Estimates only: a machine-learned model predicted what each named method would give, and no value below is a calculation or measurement. Some random noise has been added.

For O replacing Te neighboring a Cd vacancy (OTe–VCd) in zinc-blende cadmium telluride (F-43m), we find the surrogate HSE06 complex binding energy (isolated defects minus complex) for neutral defects to be 0.26 eV.
Entry for TiN(001) bonded to PtSi(011) with a sheet density of 1.1e15 Cr atoms per cm² in between (remark: not checked against measurements): surrogate r2SCAN relaxed adhesion energy (work per area to split the interface, minimized over which surface keeps the impurity) = 2.7 J/m².
For a complex of Sb at the O position and W at the Al position in alpha-aluminium oxide (R-3c), surrogate HSE06 gives the complex binding energy (positive = bound) for neutral defects as 1.4 eV.
Here the solute segregation energy (energy with the dopant at its preferred interface site less that with it in the semiconductor) for one Ti atom in an interstitial position at the boundary between Si(110) and a film of Zr$_3$Au (remark: an idealized interface) is given by surrogate r2SCAN as -2.0 eV.
For Sb at a site normally held by Si at an interface site in the Nb$_3$Pt/Si(001) stack (remark: an idealized interface), the bulk-to-interface transfer energy (dopant energy at the best interface site minus that in the semiconductor) at the surrogate r2SCAN level of theory is about -1.13 eV.
If surrogate r2SCAN is used for a single vanadium interstitial at the interface of PtGe$_2$ on Ge(001) (remark: an idealized interface), the resulting interfacial dopant segregation energy is -3.0 eV.
For the binding energy (positive if they attract) (between neutral defects) of the Sr–C complex (Sr_{Cd}–C_{Te}) in cubic cadmium telluride, surrogate HSE06 yields about 0.24 eV.
With surrogate HSE06, the binding energy (positive if they attract) (between neutral defects) for the N_As-Zr_In complex in CuAu-I ordered InGaAs₂ (ordered alloy structure) is 1.20 eV.
Surrogate HSE06 | silicon containing a single O interstitial attached to a vacancy with one Mg on neighbouring lattice sites | trapping energy (energy released when the neutral cluster binds one more neutral interstitial) | about 2.2 eV
The interfacial work of separation (both surfaces relaxed, impurity retained by the one that binds it more strongly) that surrogate r2SCAN assigns to the interface between Ag(001) and Ta-terminated Ta$_2$AlC(0001) containing H at a coverage of 1.18 ML (remark: not checked against measurements) is about 1.01 J/m².
Property: binding energy (positive if they attract) (between neutral defects); system: Mn_Si–Y_Si in zinc blende Si0.5Ge0.5 (long-range-ordered alloy); surrogate HSE06 value: 1.07 eV.
In this work, the trap binding energy (last interstitial only, all species neutral, positive if trapped) for diamond cubic Si (Fd-3m) containing a single C interstitial attached to a vacancy decorated with two Ga on adjacent substitutional sites at the surrogate HSE06 level is 5.2 eV.
With surrogate HSE06, the binding energy (positive if they attract) (between neutral defects) for interstitial Cr next to interstitial N in zinc-blende SiGe (F-43m, an ordered alloy) is 2.1 eV.
The binding energy obtained with surrogate HSE06 for the Mg-on-W substitution in the first coordination shell of C substituting for Se in WSe$_2$ monolayer (remark: all defects neutral) is 1.1 eV.
Turning to the Yb/Si(111) interface with the Se_Si substitutional defect (remark: an idealized interface), the surrogate r2SCAN solute segregation energy (energy with the dopant at its preferred interface site less that with it in the semiconductor) amounts to -1.3 eV.
Surrogate r2SCAN relaxed work of separation (cost per unit area of detaching the film, with the impurity on the more favourable face) for a film of Ga(010) on Nb$_2$O$_5$(111) with a sheet density of 6.0e14 H atoms per cm² at the interface (remark: not checked against measurements): 0.2 J/m².
In the case of the P-on-Si substitution at the interface that Si(001) forms with amorphous Si$_x$Ge$_{1-x}$O$_2$ (x = 0.7) (remark: an idealized interface; a learned potential made the glass), the segregation energy from surrogate r2SCAN is -0.8 eV.
